Rough figures, taken from calculations and perturbed at random

cubic BN, Ca_B with a neighbouring V_B, q = -4 / approximate HSE06 / migration barrier (in all three dimensions) 4.1 eV
Hf0.5Zr0.5O2 in hafnia's polar orthorhombic form, with Hf and Zr in alternate (001) planes, Mg on Hf's site next to Ta on Hf's site / approximate HSE06 (remark: some electrons of Mg_Hf–Ta_Hf(-5) may be the host's own; Mg_Hf–Ta_Hf(-5) may not be converged) / transition level for -2/-5 relative to the VBM 5.16 eV
diamond, Mg on the C sublattice and the O_C substitutional defect on neighbouring sites / approximate HSE06 / thermodynamic charge transition level (0/-1) from the valence band 2.09 eV
wurtzite GaN (P63mc), C replacing a Ga atom next to a Mn atom occupying a Ga site / approximate HSE06 / (+3/+2) level measured from the valence band maximum 0 eV